# Learned estimates of DFT results for real and hypothetical materials (not first-principles results)

compound  method  remark  interface separation energy [J/m^2]
YB<sub>12</sub> (110)/Cu<sub>2</sub>CdSnS<sub>4</sub> (103) interface, fit 3  ML-r²SCAN+rVV10  this method failed a lab check  1.93
TaN (11-20) [P-6m2]/FeAl<sub>6</sub> (100) interface  ML-r²SCAN+rVV10  this method failed a lab check  3.28
PtSn (10-11)/YRh<sub>2</sub> (110) interface  ML-r²SCAN+rVV10  this method failed a lab check  3.47
BP (110)/ZnGa<sub>2</sub>O<sub>4</sub> (110) interface  ML-r²SCAN+rVV10  this method failed a lab check  1.90